Learned estimates of DFT results (not calculations).

[ML-r²SCAN] orthorhombic VRh3Pt2 in Cmmm: ΔHf = -0.35 eV per atom
[ML-r²SCAN] amorphous ZrO2-Al2O3-Ta2O5 (molar ratio 71.8:14.7:13.5) (remark: a learned potential made the glass): DC dielectric constant = 19.3
[ML-r²SCAN+rVV10] bilayer ZnCo2Te4 (space group 186) (remark: this method failed a lab check): interlayer separation energy = 0.498 J m⁻²
[ML-HSE06, on the structure from r²SCAN] rhombohedral Na2Sr(SO4)2 in R-3m: optical dielectric constant ε∞ calculated with HSE06 = 2.42